Surrogate-model predictions

Q: What does ML-r2SCAN+rVV10 give for a CuInS2 (110)/BaB2Se6 (001) junction?
A: The W_sep is 0.34 J/m².

Task: estimate the ML-r2SCAN+rVV10 result for a tetragonal YSi2 (001)/PtGeSe (100) junction (remark: this method failed a lab check: work of separation).
Answer: W_sep 1.5 J/m²

Q: What does ML-r2SCAN+rVV10 give for Fd-3m NdMg2(110) on P2/c GdTaO4(010) (remark: this method failed a lab check: work of separation)?
A: The W_sep is 1.31 J/m².

Task: estimate the ML-r2SCAN+rVV10 result for a NdPt2 (110)/CuAlS2 (110) junction (remark: this method failed a lab check: work of separation).
Answer: W_sep 1.77 J/m²

Q: What does ML-r2SCAN+rVV10 give for Ti(0001) on SrMoO3(110) (cubic perovskite structure) (remark: this method has passed no lab check, and failed one on pairs that react)?
A: The W_sep is 3.67 J/m².

Task: estimate the ML-r2SCAN+rVV10 result for a PtSn (10-11)/Ta3B2 (100) junction.
Answer: W_sep 3.69 J/m²

Task: estimate the ML-r2SCAN+rVV10 result for an YSi (010)/BaAgP (10-12) junction (remark: this method failed a lab check: work of separation).
Answer: W_sep 1.41 J/m²

Task: estimate the ML-r2SCAN+rVV10 result for a LaS (100)/InP (100) junction (remark: this method failed a lab check: work of separation).
Answer: W_sep 1.52 J/m²

Q: What does ML-r2SCAN+rVV10 give for a ZnIn2Te4 (100)/MgSe (100) junction?
A: The W_sep is 0.18 J/m².

Task: estimate the ML-r2SCAN+rVV10 result for Pd(111) on Li2O(111) (antifluorite structure) (remark: this method failed a lab check: a work of adhesion's change between two substrates).
Answer: W_sep 0.81 J/m²

Q: What does ML-r2SCAN+rVV10 give for an InGaO3 (11-20)/Sr3Sn2O7 (100) junction?
A: The W_sep is 1.95 J/m².

Task: estimate the ML-r2SCAN+rVV10 result for a ScPt (110)/Pt (100) junction.
Answer: W_sep 4.81 J/m²

Q: What does ML-r2SCAN+rVV10 give for P213 CoSi(100) on Im-3m Cr(110)?
A: The W_sep is 4.05 J/m².

Q: What does ML-r2SCAN+rVV10 give for a Ge2ON2 (110)/Nb2O5 (100) junction?
A: The W_sep is 1.84 J/m².

Q: What does ML-r2SCAN+rVV10 give for a Nb2Se (001)/IrO2 (101) junction?
A: The W_sep is 2.32 J/m².

Task: estimate the ML-r2SCAN+rVV10 result for a NaAlF4 (010)/CuAlS2 (110) junction.
Answer: W_sep 0.45 J/m²